# ML estimates for real and hypothetical materials

We ran ML-r2SCAN+rVV10 on the SrHfO3(001) (orthorhombic perovskite structure)/Li(110) interface (remark: this method failed a lab check) and found that its W_sep is 1.25 J/m^2. We ran ML-r2SCAN+rVV10 on Nb(110) on TaN-ended Ta2N(10−11) (ε-Fe2N structure) (remark: this method failed a lab check) and found that its W_sep is 3.76 J/m^2. When Re(0001) on Sr2TiO4(001) (K2NiF4 structure) is calculated with ML-r2SCAN+rVV10 (remark: this method failed a lab check), the W_sep is 1.11 J/m^2. When the Mo2N(100) (anti-anatase structure)/Tl(0001) interface is calculated with ML-r2SCAN+rVV10 (remark: this method failed a lab check), the W_sep is 1.64 J/m^2. We ran ML-r2SCAN+rVV10 on the HfSi2(111) (C49 structure)/Pd(001) interface (remark: this method failed a lab check) and found that its W_sep is 4.42 J/m^2. We ran ML-r2SCAN+rVV10 on the Ta-terminated TaB2(0001) (aluminium diboride structure)/Rh(001) interface (remark: this method failed a lab check) and found that its W_sep is 6.46 J/m^2. We ran ML-r2SCAN+rVV10 on the VN(001) (rock salt structure)/Ni(001) interface (remark: this method failed a lab check) and found that its W_sep is 2.81 J/m^2. We ran ML-r2SCAN+rVV10 on the TiO2-terminated SrTiO3(001) (cubic perovskite structure)/Ir(001) interface (remark: this method failed a lab check) and found that its W_sep is 1.91 J/m^2. We ran ML-r2SCAN+rVV10 on the ZnO(10−10) (wurtzite structure)/Ta(110) interface (remark: this method failed a lab check) and found that its W_sep is 2.77 J/m^2. We ran ML-r2SCAN+rVV10 on the PdCoO2(01−12) (delafossite structure)/NiAl(110) interface (remark: this method failed a lab check) and found that its W_sep is 2.38 J/m^2. When the TiN(001) (rock salt structure)/Cu(111) interface is calculated with ML-r2SCAN+rVV10 (remark: this method failed a lab check), the W_sep is 1.92 J/m^2. We ran ML-r2SCAN+rVV10 on the Ti-terminated PbTiO3(100) (tetragonal perovskite structure)/Al(001) interface (remark: this method failed a lab check) and found that its W_sep is 1.34 J/m^2. When the KCl(001) (rock salt structure)/Pb(001) interface is calculated with ML-r2SCAN+rVV10 (remark: this method failed a lab check), the W_sep is 0.21 J/m^2. When Li(110) on Ta-ended TaN(10−12) (tungsten carbide structure) is calculated with ML-r2SCAN+rVV10 (remark: this method failed a lab check), the W_sep is 2.33 J/m^2. When the Si-terminated CoSi(111) (FeSi structure)/Rh(001) interface is calculated with ML-r2SCAN+rVV10 (remark: this method failed a lab check), the W_sep is 4.65 J/m^2. When the Mo2B(101) (CuAl2 structure)/Au(111) interface is calculated with ML-r2SCAN+rVV10 (remark: this method failed a lab check), the W_sep is 3.34 J/m^2.